All results below come from a machine-learned surrogate that estimates what the named method would give; none is a calculation or measurement. Some random noise has been added.

The short answer is that the ML-HSE06 defect-pair binding energy (all species neutral, positive for attraction) for one N atom in an interstitial position paired with substitutional Zr on the Ga site at nearest-neighbour distance in zinc-blende GaAs is about 2.6 eV.
Modelling bixbyite In2O3 with the Li-on-In substitution sitting right next to Au on the In sublattice (remark: all defects neutral) with ML-HSE06, one finds that the pairwise binding energy is 1.8 eV.
Entry for a pair of adjacent defects in monolayer WSe2 comprising an adsorbed Au atom and a single N atom replacing Se (remark: all defects neutral): ML-HSE06 pair binding energy = 1.73 eV.
For a system consisting of the Al interstitial and a vacancy left by a missing In atom in adjacent positions in the InGaZnO4 (P2/m) lattice, the ML-HSE06 pair binding energy (energy of the isolated neutral defects minus that of the neutral pair) is 8.2 eV.
The predicted binding energy (cost of moving the two defects far apart, all species neutral) for monolayer WSe2 with one Nb atom in place of a host W atom sitting right next to a vacant Se site, using ML-HSE06, is 0.7 eV.
Next is Cl occupying one O site adjacent to an interstitial Li atom in SnO (P4/nmm), where ML-HSE06 puts the binding energy (separated minus paired, all defects neutral) at 0.72 eV.
The entry for B at a site normally held by Zr next to the Hf interstitial in zircon, ZrSiO4 records the ML-HSE06 neutral-state binding energy as 9.6 eV.
The ML-HSE06 number for the defect-pair binding energy of a single As atom replacing C directly beside S occupying one C site in 3C-SiC (remark: all defects neutral) is about 0.8 eV.
In the case of a complex of an interstitial Cr atom and a vacancy on the O sublattice at nearest-neighbour separation in monoclinic ZrO2, the defect binding energy (pair and separate parts all uncharged, positive means bound) from ML-HSE06 is 1.5 eV.
We consider the nearest-neighbour pair of the Sb-on-N substitution and Bi substituting for N in GaN (P63mc), for which the ML-HSE06 binding energy (cost of moving the two defects far apart, all species neutral) is 1.1 eV.
If ML-HSE06 is used for a pair of adjacent defects in monolayer MoTe2 comprising Ta substituting for Te and the Zr adatom, the resulting binding energy (neutral pair relative to its separate neutral parts, positive if bound) is 1.5 eV.
Within the ML-HSE06 approximation, the defect-pair binding energy for vanadium at a site normally held by In and an empty In lattice site in adjacent positions in the bixbyite In2O3 lattice (remark: all defects neutral) takes the value about 3.79 eV.
The neutral-state binding energy for a complex of the Cu_Ti substitutional defect and Ag substituting for Ti at nearest-neighbour separation in TiO2 (P42/mnm), according to ML-HSE06, is -0.05 eV.
When W substituting for In adjacent to a vacant In site in InGaZnO4 is treated with ML-HSE06, the defect-pair binding energy (all species neutral, positive for attraction) is 3.6 eV.
For a vacancy left by a missing O atom with an extra Cr atom between lattice sites as its nearest neighbour in bixbyite In2O3, ML-HSE06 gives the binding energy (neutral pair relative to its separate neutral parts, positive if bound) as 0.6 eV.
ML-HSE06 | rock-salt MgO with an interstitial Na atom sitting right next to an interstitial Cu atom | pair binding energy (neutral charge states, negative if unbound) | 1.4 eV
As for a single P atom replacing In with one O atom in place of a host As atom as its nearest neighbour in InGaAs2, the pair binding energy (energy of the isolated neutral defects minus that of the neutral pair) with ML-HSE06 comes out at about 0.7 eV.
For the neutral-pair binding energy (positive when the pair is more stable than its separate neutral parts) for a complex of one Y atom in place of a host Hf atom and substitutional Ga on the Hf site at nearest-neighbour separation in HfZrO4, the ML-HSE06 value is about 0.1 eV.
